Estimates, from a fitted model

Q: What is the ML-estimated lattice constant a of Al2Ti0.3V0.7Sn (Fm-3m)?
A: 7.1 Å.